Approximate values from a learned model for known or invented materials

Cs2HfGe3O9 in P63/m, (10-10) surface / ML-r²SCAN / ionisation energy 6.1 eV
Mn$_2$SeS$_6$ in P4$_2$/mnm, no. 136 / ML-r2SCAN+rVV10 / ΔH$_f$ -0.4 eV atom⁻¹
cubic MgS (100)/rock-salt NaI (100) / ML-r2SCAN+rVV10 with HSE06 band edges / valence band offset E$_v$(MgS) − E$_v$(NaI) 0.3 eV
HfZn$_2$O$_4$ in P4$_1$22, no. 91 / ML-HSE06 / estimated band-gap energy 4.6 eV
TiHgTeO$_6$ in P2$_1$, no. 4 / ML-r2SCAN, quasi-harmonic to first order / r²SCAN orientation-averaged coefficient of linear thermal expansion at 300 K 7 ppm/°C
Sr2N in Fd-3m / ML-r2SCAN+rVV10 / compression modulus 33 GPa
single-layer GaTe/Cu$_3$Au (111) / ML-r2SCAN+rVV10 / W$_{ad}$ (unrelaxed) 0.7 J/m^2
CaH$_4$P$_2$O$_8$ (monocalcium phosphate) in P$\bar{1}$, no. 2, (21$\bar{1}$) surface plane, from the bulk band edges / ML-r²SCAN / ionisation energy 8.0 eV